Machine-learning estimates, not calculations

[ML-predicted r²SCAN+rVV10] marcasite-type CuSe₂(010)/rhombohedral Sb₂Te₃(0001) (remark: this method failed a lab check: work of separation): work of separation = 0.32 J/m²
[ML-predicted r²SCAN+rVV10] Pnma TcP3(100) on P63/mmc AgAlO2(11-20): work of separation = 0.85 J/m²
[ML-predicted r²SCAN+rVV10] tetragonal YSi₂(001)/chalcopyrite MgGeP₂(110) (remark: this method failed a lab check: work of separation): work of separation = 1.17 J/m²
[ML-predicted r²SCAN+rVV10] cubic TiNiSn(110)/cubic ZnSe(110): work of separation = 1.98 J/m²
[ML-predicted r²SCAN+rVV10] Fm-3m Pt(100) on I4/mmm WSi2(001): work of separation = 5.34 J/m²
[ML-predicted r²SCAN+rVV10] tetragonal V₃B₂(100)/tetragonal ZrSiSe(001): work of separation = 1.78 J/m²
[ML-predicted r²SCAN+rVV10] rutile IrO₂(110)/orthorhombic ZrSi(111): work of separation = 3.51 J/m²
[ML-predicted r²SCAN+rVV10] W(110)/rutile-type SnO₂(100) interface (remark: this method failed a lab check: a work of adhesion's change between two substrates): work of separation = 3.36 J/m²
[ML-predicted r²SCAN+rVV10] Fm-3m Rb2Te(110) on R3m CsGeI3(11-20): work of separation = 0.52 J/m²
[ML-predicted r²SCAN+rVV10] tetragonal TiH₂(112)/hexagonal Hf₂S(0001): work of separation = 2.65 J/m²
[ML-predicted r²SCAN+rVV10] C2/m TaTe2(20-1) on P63/mcm Hf5Si3(10-11): work of separation = 1.6 J/m²
[ML-predicted r²SCAN+rVV10] trigonal SrMg₂As₂(101̄1)/cubic SrS(100): work of separation = 0.88 J/m²
[ML-predicted r²SCAN+rVV10] Pbcn MgTe2O5(001) on Pca21 HfO2(110): work of separation = 0.99 J/m²
[ML-predicted r²SCAN+rVV10] tetragonal TaAs(001)/tetragonal WO₃(001) (remark: this method failed a lab check: work of separation): work of separation = 2.14 J/m²
[ML-predicted r²SCAN+rVV10] P6/mmm NbAu2(10-10) on Fm-3m LaMg3(111): work of separation = 3.37 J/m²
[ML-predicted r²SCAN+rVV10] Ta(110)/orthorhombic perovskite-type YAlO₃(001) interface (remark: this method failed a lab check: a work of adhesion's change between two substrates): work of separation = 2.12 J/m²
[ML-predicted r²SCAN+rVV10] CaCu5-type YCo₅(101̄0)/orthorhombic HfSi₂(001): work of separation = 4.57 J/m²
[ML-predicted r²SCAN+rVV10] Pnma Cr3C2(001) on Pm-3m BaZrO3(110) (remark: this method failed a lab check: work of separation): work of separation = 1.8 J/m²
[ML-predicted r²SCAN+rVV10] Fm-3m K2PtCl6(110) on I-42d AgInSe2(101): work of separation = 0.21 J/m²
[ML-predicted r²SCAN+rVV10] orthorhombic YBO₃(100)/half-Heusler ThNiSn(110): work of separation = 1.97 J/m²
[ML-predicted r²SCAN+rVV10] fcc Cu(100)/tetragonal Mo₅Ge₃(100): work of separation = 2.56 J/m²
[ML-predicted r²SCAN+rVV10] orthorhombic Pd₃B(001)/rhombohedral AgScO₂(0001) (remark: this method failed a lab check: work of separation): work of separation = 1.99 J/m²
[ML-predicted r²SCAN+rVV10] TiSi₂(021) (Cmcm)/rhombohedral CdCN₂(011̄2) (remark: this method failed a lab check: work of separation): work of separation = 0.9 J/m²
[ML-predicted r²SCAN+rVV10] orthorhombic HfSi(210)/orthorhombic NiGe(001): work of separation = 2.93 J/m²